Machine-learning estimates, not calculations

## TbZn(111) [Pm3̄m] on a PbSe(100) [Fm3̄m] substrate
ML-estimated r2SCAN+rVV10 results
remark: this method failed a lab check: work of separation
work of separation (WoS): 2.1 J/m^2

## Ba₂ZnAs₂(010) [Ibam] on an Ag₂SiO₃(001) [P2₁2₁2₁] substrate
ML-estimated r2SCAN+rVV10 results
work of separation (WoS): 1.9 J/m^2

## LiYF₄(112)–TiAl(101) interface
ML-estimated r2SCAN+rVV10 results
remark: this method failed a lab check: a work of adhesion's change between two substrates
interfacial cleavage energy: 0.6 J/m^2

## P63/mmc Ru(0001) on P6/mmm ScB2(10-11)
ML-estimated r2SCAN+rVV10 results
work of separation (WoS): 4.2 J/m^2

## Cmce Ga(111) on Pmc21 InGaN2(100) [wurtzite (11-20)]
ML-estimated r2SCAN+rVV10 results
remark: this method failed a lab check: work of separation
work of separation (WoS): 2 J/m^2

## Fm-3m NdS(100) on P213 CoSi(100)
ML-estimated r2SCAN+rVV10 results
work of separation (WoS): 2 J/m^2

## Ta₂N(112̄1̄) [P3̄1m] on a CaGeN₂(101) [I4̄2d] substrate
ML-estimated r2SCAN+rVV10 results
remark: this method failed a lab check: work of separation
work of separation (WoS): 2.5 J/m^2

## Pm-3m NdZn(110) on Pm-3m ThRh3(111)
ML-estimated r2SCAN+rVV10 results
work of separation (WoS): 3.1 J/m^2

## Nb₅Si₃(100) [I4/mcm] on a LuIr₂(100) [Fd3̄m] substrate
ML-estimated r2SCAN+rVV10 results
work of separation (WoS): 4.7 J/m^2

## P42/mnm TaO2(100) on R3m NiS(02-21)
ML-estimated r2SCAN+rVV10 results
work of separation (WoS): 1.1 J/m^2

## Hf₂Te(001) [C2/m] on a Cs₂TeBr₆(100) [Fm3̄m] substrate
ML-estimated r2SCAN+rVV10 results
remark: this method failed a lab check: work of separation
work of separation (WoS): 0.4 J/m^2

## Pd₇Se₂(001) [P2₁/c] on a Ta₃S₂(010) [Aem2] substrate
ML-estimated r2SCAN+rVV10 results
work of separation (WoS): 1.2 J/m^2

## TiGa₃(112) [I4/mmm] on an InNbO₄(110) [P2/c] substrate
ML-estimated r2SCAN+rVV10 results
remark: this method failed a lab check: work of separation
work of separation (WoS): 1.4 J/m^2

## MgAl₂C₂(101̄1) [P3̄m1] on a Sr₂TiO₄(110) [I4/mmm] substrate
ML-estimated r2SCAN+rVV10 results
work of separation (WoS): 1.7 J/m^2

## W₂C(111) [Pbcn] on a W(100) [Im3̄m] substrate
ML-estimated r2SCAN+rVV10 results
work of separation (WoS): 6.1 J/m^2

## PtSn(101̄1) [P6₃/mmc] on a BaZnOS(001) [Cmcm] substrate
ML-estimated r2SCAN+rVV10 results
remark: this method failed a lab check: work of separation
work of separation (WoS): 1.1 J/m^2

## LaGaO₃(110) [Pnma] on a MoS₂(0001) [P6₃/mmc] substrate
ML-estimated r2SCAN+rVV10 results
work of separation (WoS): 0.4 J/m^2

## MoGe₂(001) [Pnma] on a VTc(110) [Pm3̄m] substrate
ML-estimated r2SCAN+rVV10 results
work of separation (WoS): 4.1 J/m^2

## Re(0001) [P6₃/mmc] on a ZnCN₂(110) [I4̄2d] substrate
ML-estimated r2SCAN+rVV10 results
remark: this method failed a lab check: work of separation
work of separation (WoS): 1.2 J/m^2

## Ca₄Sb₂O(001) [I4/mmm] on a SrO(100) [Fm3̄m] substrate
ML-estimated r2SCAN+rVV10 results
work of separation (WoS): 0.6 J/m^2

## IrO₂(110) [P4₂/mnm] on a Mo₃Si(100) [Pm3̄n] substrate
ML-estimated r2SCAN+rVV10 results
work of separation (WoS): 3.4 J/m^2

## P-62m Pt2Ge(10-10) on I41/amd LuPO4(100)
ML-estimated r2SCAN+rVV10 results
remark: this method failed a lab check: work of separation
work of separation (WoS): 0.6 J/m^2

## Cd(101̄0) [P6₃/mmc] on a NbSe₂(0001) [P6₃/mmc] substrate
ML-estimated r2SCAN+rVV10 results
work of separation (WoS): 0.9 J/m^2

## TaS₂(0001) [P6₃/mmc] on a RbCl(100) [Fm3̄m] substrate
ML-estimated r2SCAN+rVV10 results
remark: this method failed a lab check: work of separation
work of separation (WoS): 0.3 J/m^2

## Nb₄O₅(100) [P4₂/nmc] on a BiFeO₃(112̄0) [R3c] substrate
ML-estimated r2SCAN+rVV10 results
remark: this method failed a lab check: work of separation
work of separation (WoS): 2.8 J/m^2

## ZnSiO₃(100) [C2/c] on a SrMnO₃(111) [Pm3̄m] substrate
ML-estimated r2SCAN+rVV10 results
work of separation (WoS): 1.6 J/m^2

## Pm-3n V3Sn(100) on P63/mmc Ti2GaN(0001)
ML-estimated r2SCAN+rVV10 results
work of separation (WoS): 4.1 J/m^2

## Pt₃Si(101̄) [C2/m] on a ZrW₂(110) [Fd3̄m] substrate
ML-estimated r2SCAN+rVV10 results
work of separation (WoS): 5.7 J/m^2

## Ca₂SnO₄(010) [Pbam] on a RbCl(100) [Fm3̄m] substrate
ML-estimated r2SCAN+rVV10 results
work of separation (WoS): 0.7 J/m^2

## Fm-3m Co(111) on Fd-3m LaRu2(100)
ML-estimated r2SCAN+rVV10 results
work of separation (WoS): 3.5 J/m^2

## LaMg₃(100) [Fm3̄m] on a ZnGa₂Se₄(100) [I4̄] substrate
ML-estimated r2SCAN+rVV10 results
remark: this method failed a lab check: work of separation
work of separation (WoS): 1.7 J/m^2

## Cmcm ScGe(010) on P4mm PbTiO3(210)
ML-estimated r2SCAN+rVV10 results
remark: this method failed a lab check: work of separation
work of separation (WoS): 2.1 J/m^2